1. MgS0.375Se0.5625Te0.0625/In0.875Al0.125P on InAs(001): ML-HSE06 with spin–orbit coupling (remark: this method failed a lab check) electron barrier from the first layer into the second -0.73 eV
2. CdS/InAs0.75P0.25 on InP(110): ML-HSE06 with spin–orbit coupling (remark: this method failed a lab check) electron barrier from the first layer into the second -0.07 eV
3. Cd0.8125Mg0.1875S0.0625Te0.9375/MgTe on InAs(110): ML-HSE06 with spin–orbit coupling (remark: this method failed a lab check) electron barrier from the first layer into the second 0.77 eV
4. Si0.125Ge0.875/In0.875Ga0.125As0.9375P0.0625 on a (001) In0.875Al0.125P substrate: ML-HSE06 with spin–orbit coupling (remark: this method failed a lab check) electron barrier from the first layer into the second -0.34 eV
5. Al0.25Ga0.75N/In0.125Ga0.875N on a (0001) Al0.25Ga0.75N substrate: ML-HSE06 with spin–orbit coupling (remark: this method failed a lab check) electron barrier from the first layer into the second -0.66 eV
6. In0.3125Al0.3125Ga0.375N/Al0.5Ga0.5N on a (10−10) GaN substrate: ML-HSE06 with spin–orbit coupling (remark: this method failed a lab check) electron barrier from the first layer into the second 0.95 eV
7. AlSb/In0.25Al0.75As on a (110) InP substrate: ML-HSE06 with spin–orbit coupling (remark: this method failed a lab check) electron barrier from the first layer into the second 0.02 eV
8. InAs0.4375P0.5625/MgSe0.25Te0.75 on a (110) InAs substrate: ML-HSE06 with spin–orbit coupling (remark: this method failed a lab check) electron barrier from the first layer into the second 1.53 eV